Surrogate-model predictions

With surrogate HSE06 hybrid DFT, we obtain for the N–In complex (N$_\text{i}$–In$_\text{Hf}$) in m-HfO$_{2}$ (remark: shallow levels aren't counted) a triple donor level (+2/+3) above E$_{v}$ of 0.12 eV.